compound; space group; method; remark; result
NiAl(110)/WSSe monolayer (S side down) contact; -; ML-r2SCAN+rVV10 with HSE06 band edges; this method failed a lab check; φ_Bn 0.56 eV
Pd4V2Th2Hf9; R3m; ML-r2SCAN; -; intraband plasma frequency 1.82 eV
amorphous Zr41Bi29Ir25Ga5 oxide; -; ML-r2SCAN with HSE06's shift; "a learned potential made the glass; this method failed a lab check"; predicted Tauc-plot optical bandgap 3.57 eV
CsSrAsO3; P213; ML-r2SCAN; -; effective hole mass 8.8 m0